| crystal | space group | theory | unscreened plasma energy of free electrons [eV] |
|---|---|---|---|
| Cu₄Sc₂Ga₃ | C2/m | ML-r²SCAN | 4.25 |
| ScMn4Zn3 | R-3m | ML-r²SCAN | 2.90 |
| Zn₃Te₂As₄ | I4/mmm | ML-r²SCAN+rVV10 | 4.25 |
| NiPd6In | P2/c | ML-r²SCAN | 4.10 |